ML estimates (not first-principles results):

melt-quenched amorphous Si0.63Ti0.29Sr0.08O1.92 | ML-r²SCAN+rVV10 (remark: a learned potential made the glass) | density ρ: 2.80 g cm⁻³
diamond(100)–YGa interface | ML-r²SCAN with HSE06 band edges (remark: this method failed a lab check) | ΦBn: 4.24 eV
Hg2SiO4 (I4/mmm), (001) surface | ML-r²SCAN+rVV10 | surface energy per unit area: 0.56 J m⁻²
FeCo2Ga3(0001) slab (#164) | ML-r2SCAN meta-GGA | work function φ: 4.47 eV